The following values are all machine-learning estimates of the named functional's results, rather than calculations or measurements. Some random noise has been added.

Using ML-predicted HSE06, we find that the E_bind for neutral pair from neutral constituents (positive means attraction) for Nᵢ–Bi_Te in zinc-blende CdTe (F-43m) is 1.6 eV.
Within the ML-predicted HSE06 approximation, the binding energy (positive if they attract) (between neutral defects) for the vacancy–N complex (V(B)–N(i)) in zincblende boron arsenide takes the value 3.2 eV.
Note that the ML-predicted HSE06 binding energy (> 0 is attractive) for neutral pair from neutral constituents for the carbon–carbon complex (C_O–C_O) in ZrSiO4 (I41/amd) is 3.0 eV.
The ML-predicted HSE06 value of the pair binding energy for neutral defects (positive = bound) for W_Al-Ag_i in corundum (Al2O3) is 0.6 eV.
Evaluating the Eb for neutral pair from neutral constituents (positive if bound) for the Ba-vacancy pair (BaMg–VO) in B1 MgO with ML-predicted HSE06 gives about 1.1 eV.
The E_b (isolated defects minus complex) for neutral pair from neutral constituents that ML-predicted HSE06 assigns to Bi on O's site next to Sb on O's site in alpha-SnO (P4/nmm) is 0.5 eV.
Evaluating the binding energy (positive if they attract) (between neutral defects) for a W-on-In substitution adjacent to a missing In atom in CuAu-I ordered GaInAs<sub>2</sub> (atomically ordered alloy) with ML-predicted HSE06 gives 0.4 eV.
With the ML-predicted HSE06 functional, the pair binding energy (neutral defects, positive = bound) for a sodium-on-silicon substitution next to interstitial molybdenum (Na_Si–Mo_i) in 4H-carborundum works out to about 4.78 eV.
According to ML-predicted HSE06, the pair binding energy (energy cost of separating the pair) for neutral pair from neutral constituents for Si substituting for O neighboring C substituting for Ge in α-quartz germania equals 2.29 eV.
Evaluating the association energy for neutral pair from neutral constituents (energy cost of separating the pair) for a nearest-neighbor Se_{O}–Sc_{i} pair in alpha-quartz SiO2 (P3221) with ML-predicted HSE06 gives about -0.39 eV.
Density functional theory with ML-predicted HSE06 puts the pairing energy (neutral pair from neutral constituents, positive means attraction) for As on Si's site next to Br on N's site in beta-Si3N4 (P63/m) at about 2.5 eV.
When a silicon–titanium defect pair (Si_B–Ti_B) in cubic boron arsenide is treated with ML-predicted HSE06, the pair binding energy for neutral pair from neutral constituents (energy cost of separating the pair) is 0.7 eV.
The ML-predicted HSE06 pairwise binding energy for Cr substituting for Mo and Si on the S sublattice in adjacent positions in the monolayer MoS2 lattice (remark: all defects neutral) is 0.63 eV.
For the (Va<sub>O</sub>–Zr<sub>i</sub>) defect complex in quartz-type germanium oxide, the binding energy (neutral pair from neutral constituents, energy cost of separating the pair) expected from ML-predicted HSE06 is 1.73 eV.
The ML-predicted HSE06 result for the binding energy of the complex (neutral defects, positive means attraction) of a complex of Sc incorporated on the B sublattice and a Pt interstitial (Sc_B–Pt_i) in cubic BAs is about 2.8 eV.
The value we adopt for the ML-predicted HSE06 binding energy (positive if they attract) (between neutral defects) of a vacancy of N next to Ca on Si's site in Si2N2O (Cmc21) is 3.8 eV.
